These calculated values have been blurred a little, so none is exact

Q: What does approximate HSE06 give for the zirconium–fluorine complex (Zr_{Si}–F_{i}) in low quartz (silicon dioxide) (remark: Zr_Si–F_i can rearrange into a lower defect; F_i can rearrange into a lower defect)?
A: The binding energy (positive if they attract) (Zr_Si(0) + F_i(0) → Zr_Si–F_i(0)) is 1 eV.